A fitted model's guesses for real and hypothetical materials (not simulated directly):

Calculations on BeHg8Mg4Te16Zn3 (space group I-4) with ML-HSEsol yield an estimated band gap of 1.32 eV.

With ML-HSE06, we obtain for BaAu2SiSe4 (space group C2221) an estimated band gap of 1.48 eV.

Calculations on Ga15Mg8OsSi8 (space group C2) with ML-HSE06 yield an estimated band gap of 0.00 eV.

With ML-HSE06, we obtain for BaTe6O12 (space group R-3) an estimated band gap of 3.90 eV.

Calculations on Sr2Ca6Mg (space group C2/m) with ML-HSE06 yield an estimated band gap of 0.00 eV.

Calculations on CsOPaS2 (space group P21/m) with ML-HSE06 yield an estimated band gap of 3.57 eV.

Calculations on CoF6Rb2 (space group Fm-3m) with ML-HSE06 yield an estimated band gap of 3.90 eV.

Calculations on AsCdO5Sc (space group C2/c) with ML-HSE06 yield an estimated band gap of 4.09 eV.